Surrogate-model predictions

- monoclinic HfO2 (P21/c), As on Hf's site next to Si on Hf's site: ML-predicted HSE06 (remark: shallow levels aren't counted) (3-/4-) charge transition level below the CBM 0.51 eV
- wurtzite zinc oxide, tin substitutional on zinc adjacent to a lanthanum substitutional on zinc: ML-predicted HSE06 (remark: shallow levels aren't counted) (2+/+) charge transition level below the CBM 0.47 eV
- HfZrO4 (HZO) (Pc), copper interstitial adjacent to a magnesium substitutional on zirconium, ordered arrangement of the alloy atoms: estimated HSE06 (remark: shallow levels aren't counted) (+/0) charge transition level below the CBM 4.58 eV
- monoclinic zirconia, tin substitutional on zirconium adjacent to a carbon substitutional on oxygen: ML-estimated HSE06 (remark: shallow levels aren't counted) (4+/2+) charge transition level below the CBM 2.58 eV
- 4H-SiC (P63mc), Bi on Si's site next to Sc on Si's site: surrogate HSE06 (remark: shallow levels aren't counted) (0/2-) charge transition level below the CBM 0.37 eV
- bixbyite indium oxide (Ia-3), tellurium substitutional on oxygen adjacent to a lutetium substitutional on indium: estimated HSE06 (remark: shallow levels aren't counted) (6+/4+) charge transition level below the CBM 2.01 eV
- cubic Sc2O3 (Ia-3), vacancy of O next to interstitial Li: estimated HSE06 (remark: shallow levels aren't counted) (3+/2+) charge transition level below the CBM 2.44 eV
- 3C-gallium phosphide, cobalt interstitial adjacent to a nitrogen substitutional on phosphorus: ML-HSE06 (remark: shallow levels aren't counted) (0/-) charge transition level below the CBM 0.22 eV
- wurtzite gallium nitride (P63mc), oxygen interstitial adjacent to a selenium substitutional on nitrogen: surrogate HSE06 (remark: shallow levels aren't counted) (+/-) charge transition level below the CBM 1.22 eV
- zinc-blende SiGe (F-43m), Au on Ge's site next to Sn on Ge's site, an ordered alloy: ML-predicted HSE06 (remark: shallow levels aren't counted) (+/0) charge transition level below the CBM 1.07 eV
- β-gallium oxide, copper interstitial adjacent to a copper substitutional on gallium: surrogate HSE06 (remark: shallow levels aren't counted) (0/-) charge transition level below the CBM 1.21 eV
- C (carbon) (Fd-3m), titanium substitutional adjacent to a germanium substitutional: ML-estimated HSE06 (remark: shallow levels aren't counted) (0/-) charge transition level below the CBM 0.84 eV
- sinoite (disilicon dinitride oxide), nickel interstitial adjacent to a selenium substitutional on oxygen: surrogate HSE06 (remark: shallow levels aren't counted) (-/2-) charge transition level below the CBM 0.77 eV
- InGaZnO4 (IGZO) (P2/m), gallium vacancy adjacent to a tellurium substitutional on oxygen, ordered arrangement of the alloy atoms: surrogate HSE06 (remark: shallow levels aren't counted) (+/0) charge transition level below the CBM 1.01 eV
- rhombohedral lanthanum aluminate (R-3c), tantalum substitutional on lanthanum adjacent to a carbon substitutional on oxygen: ML-estimated HSE06 (remark: shallow levels aren't counted) (4+/2+) charge transition level below the CBM 2.86 eV